Formula	Symmetry	Method	Remark	Result
R-3c AlF3(01-12) on P3121 Te(10-10)	-	ML-r2SCAN+rVV10	this method failed a lab check	work of separation W_sep 0.2 J/m^2
NiGeF6	R-3	ML-r2SCAN+U and HSE06	-	εs 4.8